{"compound": "amorphous Si0.55La0.27Hf0.18O1.86", "method": "ML-r2SCAN+rVV10", "remark": "a learned potential made the glass", "Young's modulus [GPa]": 80}
{"compound": "Ag5PS2", "space_group": "I4/mmm", "method": "ML-r2SCAN+rVV10", "plasma energy [eV]": 3.19}
{"compound": "MnGa2O4", "space_group": "Imma", "method": "ML-r2SCAN+U", "predicted energy gap [eV]": 0.50}
{"compound": "amorphous Al0.87Na0.13Ox", "method": "ML-r2SCAN with HSE06's shift", "remark": "a learned potential made the glass; this method failed a lab check", "predicted E_Tauc [eV]": 5.35}
{"compound": "Ge1 O6 Se2", "space_group": "Pa-3, no. 205", "system": "O monovacancy (VO)", "method": "ML-HSE06", "remark": "further charges may be stable", "transition level ε(0/-1) measured from the VBM [eV]": 4.73}
{"compound": "a-SiO2/a-HfO2 (oxide layer: 75% Rb + 25% P)", "method": "ML-r2SCAN", "remark": "a learned potential made the glass; this method failed a lab check; the HfO2 is largely crystalline", "shift in threshold voltage [V]": -1.677}
{"compound": "La2 Mo1 Na1 O6", "space_group": "C2/c, no. 15", "method": "ML-r2SCAN", "hole effective mass [mₑ]": 13.6}
{"compound": "ordered Ca3In1.5Al0.5", "space_group": "R-3, no. 148", "method": "ML-r2SCAN", "K0 [GPa]": 30.2}
{"compound": "C3 Hf5 V1", "space_group": "C2/m, no. 12", "method": "ML-r2SCAN", "plasma energy [eV]": 3.02}
{"compound": "ZrMo2 on GaAs(001)", "method": "ML-r2SCAN", "γ_int [J m⁻²]": 0.08}
{"compound": "AlAs0.3125Sb0.6875/InP (substrate: AlP(110))", "method": "ML-HSE06 + spin-orbit coupling", "remark": "this method failed a lab check", "electron barrier from AlAs0.3125Sb0.6875 into InP [eV]": 0.16}
{"compound": "Cs1 Se1 Sm1 Te1", "space_group": "R3m, no. 160", "method": "ML-HSE06", "remark": "4f levels left out", "predicted energy gap [eV]": 1.99}
{"compound": "In2 Na3 P3 Sr1", "space_group": "P-1, no. 2", "method": "ML-r2SCAN+rVV10", "formation energy [eV atom⁻¹]": -0.67}
{"compound": "Ac2 O7 Sn2", "space_group": "Fd-3m, no. 227", "system": "O vacancy diffusion, ion charge: -2, path: the easiest", "method": "ML-r2SCAN on a learned potential's paths", "migration barrier Em [eV]": 0.74}
{"compound": "Cs2 F12 Hg3 Np1", "space_group": "R-3m, no. 166", "method": "ML-r2SCAN", "predicted energy gap [eV]": 0.83}
{"compound": "Ag8 Ge4 Hg3 S16 Zn1(001) surface", "space_group": "I-42m, no. 121", "method": "ML-r2SCAN", "surface energy per unit area [J m⁻²]": 0.32}
{"compound": "amorphous Al0.47Mg0.33Ta0.17Si0.03O1.52", "method": "ML-r2SCAN", "remark": "a learned potential made the glass", "predicted Eg including tail states [eV]": 4.04}
{"compound": "Ca1 Ge2 Mg1(001) surface", "space_group": "Pnma, no. 62", "method": "ML-r2SCAN", "electron work function [eV]": 3.67}
{"compound": "Au6 Ga1 Ni6 Tc1 Ti6", "space_group": "Pc, no. 7", "method": "ML-PBEsol", "G-modulus [GPa]": 55}
{"compound": "In in Au at 850 K", "method": "ML-r2SCAN", "GB segregation free energy [eV]": -0.24}
{"compound": "Fe2 O4 Pb1(001) surface", "space_group": "Pnma, no. 62", "method": "ML-r2SCAN", "VBM depth below vacuum [eV]": 4.80}
{"compound": "amorphous Zr68Si17N15 oxide", "method": "ML-r2SCAN+rVV10", "remark": "a learned potential made the glass", "mass density (ρ) [g/cm3]": 4.76}
{"compound": "Ba3 S2 Se1 Te6 Tl3 Y3", "space_group": "Cmcm, no. 63", "method": "ML-HSE06", "electronic part of the relative permittivity (εel)": 7.57}
{"compound": "Hf3 O8 Sr2", "space_group": "C2/m, no. 12", "method": "ML-r2SCAN", "electronic part of the relative permittivity (εel)": 3.55}
{"compound": "As1 Ba1 Sn1(101) surface", "space_group": "Pnma, no. 62", "method": "an ML model of the study of adsorption in HSE06+D4 (starting from r2SCAN+rVV10's structures)", "ΔE_ads of S (HSE06-D4) [eV]": -1.36}
{"compound": "Ag1 Sc2 Zn2(211) surface", "space_group": "P4/mbm, no. 127", "method": "ML-r2SCAN", "electron work function [eV]": 3.74}
{"compound": "O3 W1(010) surface", "space_group": "Pbcn, no. 60", "method": "ML-r2SCAN", "VBM depth below vacuum [eV]": 8.29}
{"compound": "Mn4 Te1(012) surface", "space_group": "Imma, no. 74", "method": "ML-PBEsol", "electron work function [eV]": 4.03}
{"compound": "LaGa0.25Y0.75O3/BaSnO3 (substrate: Ba0.5Pb0.5TiO3(001))", "method": "an ML model of a dielectric-dependent hybrid + spin-orbit coupling", "remark": "this method failed a lab check", "electron barrier from LaGa0.25Y0.75O3 into BaSnO3 [eV]": -3.67}
{"compound": "Ba (110) on MgCO3 (10−14)", "method": "ML-r2SCAN+rVV10 with HSE06 band edges", "Schottky barrier to the conduction band [eV]": 1.18}
{"compound": "Cd1 Cu1 Ga1 S3", "space_group": "P21/m, no. 11", "method": "ML-HSE06", "predicted energy gap [eV]": 1.15}
{"compound": "hexagonal LaCu2 (10-11)/full-Heusler Co2MnSn (111)", "method": "ML-r2SCAN+rVV10", "remark": "this method failed a lab check", "work of separation (WoS) [J m⁻²]": 3.40}